Machine-learning estimates, not calculations

[surrogate r²SCAN+rVV10] Ru5Si3 (010) [Pbam]/NiSb2 (010) [Pnnm]: work of separation = 3.06 J/m²
[surrogate r²SCAN+rVV10] Pm-3m LaMg(100) on Fm-3m Rb2PtCl6(110) (remark: this method failed a lab check: work of separation): work of separation = 2.86 J/m²
[surrogate r²SCAN+rVV10] Cu3Al (100) [Pmmn]/CuInS2 (101) [I-42d] (remark: this method failed a lab check: work of separation): work of separation = 1.32 J/m²
[surrogate r²SCAN+rVV10] ZrO2 (111) [Fm-3m]/Bi2O2Te (101) [I4/mmm]: work of separation = 0.41 J/m²
[surrogate r²SCAN+rVV10] I4/mmm K2HgO2(001) on I-42m Ag2ZnSnS4(001): work of separation = 0.58 J/m²
[surrogate r²SCAN+rVV10] PtCoO2 (0001) [R-3m]/Co2MnGa (110) [Fm-3m]: work of separation = 5.66 J/m²
[surrogate r²SCAN+rVV10] SnTe (110) [Fm-3m]/ScAuSn (110) [F-43m]: work of separation = 1.61 J/m²
[surrogate r²SCAN+rVV10] Bi2Ir2O7 (110) [Fd-3m]/YCrO3 (100) [Pnma] (remark: this method failed a lab check: work of separation): work of separation = 1.68 J/m²